* Lu₂WO₆(101)/SrHfO₃(010) stack: ML-r2SCAN+rVV10 with HSE06 band edges valence band offset E_v(Lu₂WO₆) − E_v(SrHfO₃) -0.47 eV
* Fm-3m YN(100) on Cmcm ScSi(010), fit 3: ML-r2SCAN+rVV10 (remark: this method failed a lab check) interfacial work of separation 1.38 J/m^2
* non-crystalline Hf₀.₈₉Ca₀.₁₁OxNy (N/(N+O) = 0.22): ML-r2SCAN+rVV10 (remark: a learned potential made the glass) formation energy E_f -3.24 eV/atom
* Ca₃MgSnTe₅ [R3m]: ML-r²SCAN formation energy -1.40 eV/atom
* Ti₃Rh₅ in contact with diamond(110): ML-r²SCAN interfacial energy per unit area (γ_int) 3.94 J/m^2
* MgAl₂SnN₄ [I4̄2m], S_N center, at the allowed chemical potentials that minimize its formation energy: ML-r2SCAN with HSE06 band edges (remark: further charges may be stable) defect formation energy at mid-gap 1.67 eV
* Mg₅Pb₂₁Se₁₇S₉ [Cmcm]: ML-r2SCAN+rVV10 formation energy -0.82 eV/atom
* a-Al₀.₈C₀.₂ (density 2.627 g/cm³): ML-r2SCAN+rVV10 (remark: a learned potential made the glass) formation energy E_f 0.15 eV/atom
* LaInO₃/KTa₀.₇₅Sb₀.₂₅O₃, coherently strained to (001)-oriented SrZrO₃: an ML model of a dielectric-dependent hybrid+SOC (remark: this method failed a lab check) conduction band offset E_c(KTa₀.₇₅Sb₀.₂₅O₃) − E_c(LaInO₃) -1.24 eV
* TiV₈ [R3̄], (011̄2) facet: ML-r²SCAN surface formation energy 2.39 J/m^2
* Sr₂MnTe₂F₂ [P4̄m2]: ML-HSE06 estimated bandgap 2.75 eV
* Na2Ti2Ge6Pd3O22 [P-1]: ML-r²SCAN effective hole mass 9.3 m_e
* I4/mmm ZrAl3(001) on Pm-3m TlCl(110): ML-r2SCAN+rVV10 (remark: this method failed a lab check) interfacial work of separation 0.99 J/m^2
* NaSr₂IO₆ [P2₁/c]: ML-GW (G₀W₀@r2SCAN) estimated bandgap 5.91 eV
* film of Hf₃Ge₂(100) on TlCl(110): ML-r2SCAN+rVV10 (remark: this method failed a lab check) interfacial work of separation 1.62 J/m^2
* LaIn₄ [Imma]: ML-r²SCAN formation energy -0.45 eV/atom
* Ga₂AsSb/La₀.₈Ti₀.₂O₁.₆ interface: ML-r2SCAN with hybrid band edges (remark: a learned potential made the glass; this method failed a lab check) conduction-edge offset (barrier for electrons) 2.56 eV
* amorphous SiO2/HfO2 with an oxide layer of 75% Ac and 25% Sr: ML-r²SCAN (remark: a learned potential made the glass; this method failed a lab check; the HfO2 is largely crystalline) V_th shift -0.756 V
* amorphous Si67Mg27B6 oxide: ML-r2SCAN+rVV10 (remark: a learned potential made the glass) volumetric mass density 2.46 g cm⁻³
* BaRuSeF [Cmme]: ML-r²SCAN (remark: without LO-TO splitting) highest-frequency Γ mode without LO–TO splitting 319 cm⁻¹
* C8H6O5Zn [Pm]: ML-r2SCAN+rVV10 CBM effective mass 4.4 m_e
* Fd-3m ZnFe2O4(110) on Pm-3m BaSnO3(100), fit 2: ML-r2SCAN+rVV10 with HSE06 band edges valence band offset E_v(ZnFe₂O₄) − E_v(BaSnO₃) 0.46 eV
* Hf₂Zr₁₀W₆C₁₅ [I4̄2m]: ML-r²SCAN estimated bandgap 0.00 eV
* CaGe₇N₁₀ [Pc]: ML-HSE06 estimated bandgap 3.69 eV
* SrSb₂O₆ [P3̄1m]: ML-r2SCAN+rVV10 shear modulus G 52 GPa
* NbGe₁₇H₁₅N₃O₈ [P1̄]: ML-r2SCAN+rVV10 estimated bandgap 0.48 eV
* InMnCl₄ [P1̄]: ML-r2SCAN+U+rVV10 effective hole mass 2.59 m_e
* Cu₄Co₃GaO₈ [R3̄m]: ML-r2SCAN+U and HSE06 low-frequency dielectric constant 9.1
* film of Al₅C₃N(0001) on KLaS₂(0001): ML-r2SCAN+rVV10 (remark: this method failed a lab check) interfacial work of separation 0.22 J/m^2
* CsAl₂SbTe₂ [P4̄m2], (111) facet, from the bulk band edges: ML-HSE06 ionisation energy 4.71 eV
* Sc₄Ag₄SeO₇ [R3̄m]: ML-r²SCAN orientation-averaged linear expansion coefficient α(300 K) 6.8 ppm/°C
* C₁₉H₁₇NS [P1̄]: ML-r2SCAN+rVV10 CBM effective mass 5.7 m_e